Values estimated by a neural network for real and hypothetical materials (not simulated directly)

Q: What does ML-r2SCAN meta-GGA give for CaGaCo2Ni18Pt2 (P6_3/mmc, No. 194)?
A: The CIE L* is 84.2.

Q: What does ML-r2SCAN meta-GGA give for Sn2BiIr4Ru3 (P-1, No. 2)?
A: The CIE L* is 81.8.